Machine-learning estimates, not calculations

At the ML-r²SCAN level, V_Sc-mediated Be_Sc diffusion in bixbyite scandium(III) oxide (Ia-3) (q=-4) shows a migration barrier of 2.02 eV.
According to ML-predicted HSE06, interstitial hydrogen next to carbon-site tin in 4H-silicon carbide has a binding energy (positive if they attract) (Sn_C(+1) + H_i(+1) → Sn_C–H_i(+2)) of 0.17 eV.
According to ML-estimated HSE06, gallium-site manganese next to indium-site aluminum in IGZO (P2/m) (ordered arrangement of the alloy atoms) has a binding energy (positive if they attract) (Al_In(0) + Mn_Ga(+1) → Al_In–Mn_Ga(+1)) of 0.1 eV.
At the ML-predicted HSE06 level, gold diffusing interstitially in monoclinic hafnium dioxide (P2_1/c) (q=+1) shows a migration barrier of 2.41 eV.